SrNiHf2N4 [P63/mmc] by ML-r²SCAN => electron mass (along c) 2.02 m_e